Properties predicted by machine learning for known or invented materials.

formula	space group	theory	elastic tensor component C$_{11}$ [GPa]
HoNb$_{2}$InGaAu$_{3}$	P4/mmm	ML-r²SCAN	181
SZnMg	P63/mmc	ML-r²SCAN	135
Cu2CoTeO6	Ibca	ML-r²SCAN+U	256
LaMgFeTiO6	Pc	ML-r²SCAN+U	285
Pu$_{9}$Sc$_{3}$Ga$_{6}$Ge$_{2}$Pd	R3m	ML-r²SCAN	112
Y$_{3}$Pt$_{2}$Au	P4/mmm	ML-r²SCAN	158
Ag$_{3}$NiPd$_{2}$Ga$_{3}$	P$\bar{6}$2m	ML-r²SCAN	190
Cu$_{4}$ZnPd$_{3}$O$_{8}$	C2/m	ML-r²SCAN	225
Y$_{2}$ScPd$_{4}$Sb$_{3}$	P$\bar{4}$m2	ML-r²SCAN	134
Nb$_{3}$Ni$_{2}$C	P4$_{1}$32	ML-r²SCAN	371
LaScNi$_{4}$Lu$_{2}$	P$\bar{6}$m2	ML-r²SCAN	136
Ti$_{3}$AsHfIn$_{3}$	P$\bar{6}$	ML-r²SCAN	187
Gd$_{2}$Zn$_{12}$Ni$_{9}$Ag$_{9}$	Pmmm	ML-r²SCAN	181
Hf4Si9Ni15C3	P-4m2	ML-r²SCAN	337
C$_{4}$H$_{6}$Cl$_{2}$O$_{6}$	P$\bar{1}$	ML-r²SCAN+rVV10	23
Nb2BP	P63/mmc	ML-r²SCAN	363
Co$_{4}$C$_{2}$TeSe	P$\bar{6}$m2	ML-r²SCAN	255
Sc2PdTe	R-3m	ML-r²SCAN	119
Gd$_{2}$WO$_{6}$	P2/c	ML-r²SCAN	248
IrF5	Pbcm	ML-r²SCAN+U+rVV10	38
CaLa$_{2}$S$_{4}$	I$\bar{4}$2d	ML-r²SCAN+rVV10	129
InSrSe$_{3}$	Cmc2$_{1}$	ML-r²SCAN+rVV10	72
YSc$_{7}$Zn$_{18}$GaAg$_{15}$	Amm2	ML-r²SCAN	136
Sc10Ga8CoW	P4/nmm	ML-r²SCAN	138